Within ML-r2SCAN+rVV10, FrCsNaSb in P-3m1 is found to have an electron band mass of 0.170 m0.
Within ML-r2SCAN+rVV10 with HSE06 band edges, the 1L-SnS/ZrTe2 interface (remark: this method failed a lab check) is found to have an electron barrier height of 1.76 eV.
Within ML-r2SCAN meta-GGA, BaYAuSi3 in No. 69 is found to have a ħω_p of 2.88 eV.
Within ML-r2SCAN meta-GGA, Pd3Mg2 in No. 71 is found to have a compression modulus of 121 GPa.
Within ML-r2SCAN meta-GGA, the (130) surface plane of Y4HfN5 in No. 79 is found to have a surface energy of 1.23 J/m².
Te_{i} migration in MgBe7Te8 in No. 216 (path: the easiest) was studied in ML-HSE06 on a learned potential's paths, where its diffusion barrier equals 0.21 eV.
CaSn4Te5 in No. 139 was studied in ML-r2SCAN meta-GGA, where its low-frequency dielectric constant equals 204.
Within ML-r2SCAN meta-GGA, amorphous Hf49Al27Sc13Si11 oxide (remark: a learned potential made the glass) is found to have a static relative permittivity ε_r of 14.4.
Within ML-r2SCAN+rVV10 with HSE06 band edges, cubic ScNiSb(110)/cubic InP(110) is found to have a ΔE_v (ScNiSb relative to InP) of 1.29 eV.
In2(HPO3)F2 in No. 62 was studied in ML-r2SCAN+U, where its shear modulus μ equals 13.4 GPa.
Within ML-r2SCAN meta-GGA, CaGa2Sb2O7 in No. 155 (at 300 K) is found to have a phonon thermal conductivity of the isotopically pure crystal of 3.5 W/(m K).
a Ti0.9Bi0.1O1.95/SiGe3 gate stack was studied in ML-r2SCAN with hybrid band edges (remark: a learned potential made the glass; this method failed a lab check), where its ΔE_c (Ti0.9Bi0.1O1.95 relative to SiGe3) equals 0.74 eV.
Within ML-r2SCAN+rVV10, Pd(001) on KTaO3(110) (cubic perovskite structure) (remark: this method failed a lab check) is found to have an ideal work of separation (W_sep) of 1.06 J/m².
Substitutional nickel on the tungsten site (Ni_{W}) in MgPdWO6 in No. 149 was studied in ML-r2SCAN with HSE06 band edges (remark: further charges may be stable), where its (0/-1) defect level above the top of the valence band equals 1.08 eV.
Within ML-r2SCAN meta-GGA, Ba2Y3Ge2O8F5 in No. 2 is found to have a predicted band gap of 5.21 eV.
Within ML-HSE06 hybrid DFT, CsSO3Br in No. 14 is found to have an ε_∞ of 2.41.
The (0001) surface of NiW3O6 in R-3 was studied in ML-r2SCAN meta-GGA, where its work function Φ equals 4.31 eV.
ThIn3 in No. 119 was studied in ML-DFT (PBEsol), where its E_form equals -0.35 eV/atom.
Within ML-r2SCAN+rVV10, the Ag(111)/rock salt-structured NaF(110) interface (remark: this method failed a lab check) is found to have an ideal work of separation (W_sep) of 0.48 J/m².
Within ML-r2SCAN+rVV10 with HSE06 band edges, monoclinic Lu2SiO5(11-1) covered by cubic DyH2(111) (remark: this method failed a lab check; 4f levels left out) is found to have an electron barrier height of 1.34 eV.
The (201) surface plane of ScCo6Si6Ag3 in No. 127 was studied in ML-r2SCAN meta-GGA, where its work function Φ equals 4.58 eV.
Within ML-r2SCAN+U+rVV10, the (011) surface plane of MnAs2F12 in No. 2 (from the bulk band edges) is found to have an ionization energy of 9.75 eV.
La2ZnGaAsO8 in C2/c was studied in ML-r2SCAN meta-GGA (remark: without LO-TO splitting), where its highest-frequency Γ mode without LO–TO splitting equals 750 cm^-1.
Within ML-r2SCAN meta-GGA, the (20-1) surface plane of MgGa2V3O8 in No. 12 (from the bulk band edges) is found to have an ionization energy of 3.84 eV.